These calculated values have been blurred a little, so none is exact.

Note on a C-for-O substitution neighboring a C-for-Al substitution (CO–CAl) in α-alumina (R-3c, #167) (remark: a level of C_Al–C_O may be missing): metastable (-1/-2) charge transition level above the VBM with approximate r2SCAN is about 5.72 eV.
Property: barrier height for electrons going from the bottom layer to the top layer; system: 1L-LaOBr/1L-CdI2; approximate r2SCAN+rVV10 with HSE06 band edges value: about 1.1 eV.
For La on Hf's site next to Si on Hf's site in monoclinic HfO2 (P21/c), the metastable (-1/-2) charge transition level below the CBM at the approximate HSE06 level of theory is 0.8 eV.
Approximate r2SCAN predicts the solute-vacancy binding energy (positive = attractive) for Mo migration by the vacancy mechanism in Pt (Fm-3m, fcc, on Pt's site, paired with a vacancy of Pt) to be 0.13 eV.
Evaluating the (+2/0) charge transition level above the VBM for an O vacancy neighboring a Zr-for-Si substitution (VO–ZrSi) in low quartz (silica) (remark: Zr_Si–v_O(+2) may not be converged) with approximate r2SCAN gives about 2.80 eV.
The barrier height for electrons going from the substrate to the film for a trigonal Te(10-10)/hexagonal BeO(11-20) heterostructure, according to approximate r2SCAN+rVV10 with HSE06 band edges, is -5.13 eV.
In this work, the E_seg (relative to bulk GaAs) for substitutional Si on the Ga or In site at the In0.5Ga0.5P/GaAs(001) heterointerface (1.56×10¹⁴ per cm²) at the approximate r2SCAN level is about -0.07 eV.
In this work, the energy at the top of the highest solute-atom jump for vacancy-mediated C diffusion on the N sublattice in aluminum nitride (doubly positive) at the approximate r2SCAN level is about 2.38 eV.
Applied to migration of the N interstitial in indium gallium arsenide (InGaAs2) (P-4m2, #115, ordered zinc-blende, net charge 0, unpaired electrons: 1) (remark: In r2SCAN, at the highest saddle, a mostly filled level lies 0.45 eV above the host's conduction edge, so with that method's gap the defect may not hold this charge there), approximate r2SCAN gives the upper-bound migration barrier for 3D percolation as 1.34 eV.
Modelling a P-for-Si substitution neighboring an As-for-Si substitution (PSi–AsSi) in 4H-silicon carbide with approximate HSE06, one finds that the binding energy Eb (positive = bound) for neutral pair from neutral constituents is about 0.2 eV.
For the energy at the top of the highest solute-atom jump for vacancy-mediated Al diffusion on the Hf sublattice in hafnium oxide (Pca21, #29, polar orthorhombic, net charge -5) (remark: The guest and the vacancy have formal charges of one sign, so they may repel, and be kept together only by the definition), the approximate HSE06 value is 1.40 eV.
What does approximate r2SCAN give for the Gibbs free energy of grain boundary segregation of palladium containing dissolved zinc at 900 kelvin? -0.2 eV.
